Machine-learning estimates, not calculations

Crystal & System & Method & Result \\
\hline
zinc blende Si₀.₅Ge₀.₅ & defect pair of antimony replacing silicon and cadmium replacing germanium, an ordered alloy & surrogate HSE06 & pair binding energy for Cd_Ge[−] + Sb_Si[+] -> (Cd_Ge-Sb_Si)[0] (energy cost of separating the pair) 0.7 eV \\
ferroelectric orthorhombic hafnium oxide & defect pair of a hafnium vacancy and aluminum replacing hafnium & ML-predicted HSE06 & pair binding energy for Al_Hf[−] + V_Hf[−] -> (Al_Hf-V_Hf)[2−] (energy cost of separating the pair) 0.56 eV \\